At the ML-r2SCAN+rVV10 level, monoclinic Co3SnCa2S2 (#5) shows a real part of the dielectric function at 633 nm of 4.2.
At the ML-r2SCAN level, orthorhombic Sc3Mn2RhGa3 (#38) shows an elastic constant C66 of 72.7 GPa.